Cs3Na4Li2Au3O6 in #58
functional: ML-r2SCANh
remark: without LO-TO splitting
highest Γ-point phonon frequency: 659 1/cm

Lu3Pd4 in #148, (41-50) surface plane
functional: ML-r2SCAN+rVV10
vacuum work function: 3.73 eV

Ba5Os3C in #123, (110) surface plane
functional: ML-r2SCAN
vacuum work function: 2.30 eV

AgAl3P2Te2 in P-1
functional: ML-HSE06 with spin-orbit coupling where it matters, averaged at 300 K, over all directions
direction-averaged hole mass from HSE06: 0.58 m_0

Y (0001) coating on Li2O (111)
functional: ML-r2SCAN+rVV10
remark: this method failed a lab check
separation work: 0.68 J/m2

Cu2WS4 in P-42c
functional: ML-r2SCAN+rVV10
ΔHf: -0.50 eV atom⁻¹

V3Bi in #223
functional: ML-r2SCAN
rigidity modulus: 73 GPa

Li2Mo3Se4 in #166
functional: ML-r2SCAN
εs: 18.7

amorphous ZrO2 covered by AuBa, interfacial oxygen 2 nm⁻²
functional: ML-r2SCAN
remark: a learned potential made the glass
unrelaxed work of separation: 2.48 J/m2

Fe4NP3 in #6
functional: ML-r2SCAN
bulk modulus: 161 GPa

ZnAl2Te4 (001)/LaSeF (10-10) heterojunction
functional: ML-r2SCAN+rVV10 with HSE06 band edges
VBO (film relative to the substrate): 1.02 eV

AgC2(PO4)3 in #167
functional: ML-r2SCAN
rigidity modulus: 20.3 GPa

amorphous Sn43In41W9N7 oxide
functional: ML-r2SCAN
remark: a learned potential made the glass
static dielectric constant: 15.4

K16GeSi7Se8S16 in #8, K_Se defect, in the growth that favours it most
functional: ML-r2SCAN+rVV10 with HSE06 band edges
remark: further charges may be stable
defect formation enthalpy with the Fermi energy at midgap: 2.02 eV

RbKTl2Pb2 in #166
functional: ML-r2SCAN
ΔHf: -0.21 eV atom⁻¹

Pd6P2Te3S in #12
functional: ML-r2SCAN+rVV10
predicted energy gap: 0.00 eV